Values estimated by a neural network for real and hypothetical materials (not simulated directly)

1. triclinic Cs₄Re₆(CN)₄Se₉ (100) surface (P-1): ML-r²SCAN+rVV10 surface energy σ 0.19 J m⁻²